Estimated by a model fitted to DFT

compound & space group & case & functional & result \\
\hline
monoclinic HfO2 & P21/c & Sn on Hf's site next to interstitial vanadium (V, which isn't a vacancy) & ML-HSE06 hybrid DFT & pairing energy (neutral pair from neutral constituents, isolated defects minus complex) 0.51 eV \\
α-quartz SiO2 & - & K_i-O_i pair & ML-predicted HSE06 & pair binding energy at total charge -1 3.01 eV \\
monoclinic ZrO2 & P21/c & complex of the H_i defect and interstitial N at nearest-neighbour separation & ML-estimated HSE06 & fixed-charge binding energy (q = +2) 0.19 eV \\
zinc-blende GaAs & F-43m & interstitial K beside an In atom occupying a Ga site & ML-predicted HSE06 & binding energy (positive if they attract) (Fermi level at the valence band's top) 0.05 eV \\
sapphire (Al2O3) & - & substitutional Y on the Al site with the Li-on-Al substitution as its nearest neighbour & estimated HSE06 & association energy for Li_Al(0) + Y_Al(0) → Li_Al–Y_Al(0) 0.74 eV \\
diamond-cubic Ge & Fd-3m & germanium vacancy beside a tellurium atom occupying a germanium site & ML-predicted HSE06 & association energy for Te_Ge(+2) + v_Ge(-3) → Te_Ge–v_Ge(-1) 2.42 eV \\
diamond cubic Si & Fd-3m & complex of interstitial Mn and interstitial Ni & surrogate HSE06 & binding energy (positive if they attract) (Mn_i(+1) + Ni_i(0) → Mn_i–Ni_i(+1)) 0.32 eV \\
3C-SiC & - & V_Si defect paired with the Ge-on-Si substitution at nearest-neighbour distance & estimated HSE06 & binding energy for Ge_Si(0) + v_Si(0) → Ge_Si–v_Si(0) -0.03 eV \\
wurtzite GaN & - & first-neighbour pair formed by Se occupying one N site and substitutional La on the Ga site & surrogate HSE06 & neutral binding energy -0.12 eV \\
bixbyite In2O3 & - & H_i interstitial next to a Mn interstitial & ML-estimated HSE06 & neutral-state association energy 0.26 eV \\
rutile TiO2 & - & one H atom in an interstitial position directly beside Zn on the Ti sublattice & estimated HSE06 & binding energy of the neutral pair 2.78 eV \\
HfZrO4 & Pc & Li on Hf's site next to a vacancy of Hf, an ordered alloy & ML-HSE06 & fixed-charge binding energy for Li_Hf(-1) + v_Hf(0) → Li_Hf–v_Hf(-1) 1.53 eV \\
2H-WS2 & P63/mmc & Mg_W-V_S complex & surrogate HSE06 & binding energy (positive if they attract) (Mg_W(-1) + v_S(0) → Mg_W–v_S(-1)) 1.09 eV \\
diamond & - & complex of a Si atom occupying a C site and Sn in place of one C atom & ML-predicted HSE06 & binding energy at E_F = mid-gap -3.18 eV \\
InGaZnO4 & P2/m & Nb_In-V_Ga pair, an ordered alloy & ML-HSE06 & equilibrium binding energy at mid-gap 1.71 eV \\
SiGe, ordered as zinc blende (the real alloy is random) & - & interstitial Cu beside a P_Si substitution & surrogate HSE06 & binding energy (positive if they attract) (Fermi level at the valence band's top) -0.28 eV \\
hexagonal BN & - & one Mg atom in place of a host B atom adjacent to P substituting for B & ML-predicted HSE06 & complex binding energy for total charge +1 2.6 eV \\
wurtzite ZnO & - & F on O's site next to interstitial Zn & ML-HSE06 & fixed-charge binding energy (q = +1) -0.36 eV \\
2H-AlN & - & complex of Si at a N site and a Sn_Al substitution & ML-estimated HSE06 & pair binding energy (Si_N(+3) + Sn_Al(+1) → Si_N–Sn_Al(+4)) -0.48 eV \\
MgO & Fm-3m & first-neighbour pair formed by the V_Mg defect and Zn occupying one Mg site & ML-estimated HSE06 & binding energy (positive if they attract) (Zn_Mg(+1) + v_Mg(0) → Zn_Mg–v_Mg(+1)) 0.79 eV \\
hexagonal La2O3 & - & In in place of one La atom beside substitutional Ge on the La sublattice & surrogate HSE06 & binding energy (positive if they attract) (Fermi level at mid-gap) 0.32 eV \\
zinc-blende InP & - & nearest-neighbour pair of one Li atom in an interstitial position and the F-on-P substitution & ML-predicted HSE06 & binding energy (positive if they attract) (between neutral defects) 0.52 eV \\
zinc-blende CdTe & - & As_Te-F_i pair & estimated HSE06 & binding energy, neutral complex from neutral partners 0.77 eV \\